At the ML-r2SCAN shifted to the HSE06 gap + SOC level, Hg$_3$Se$_2$F$_2$ (I2$_1$3) shows an Abbe number (ν$_d$) of 8.7.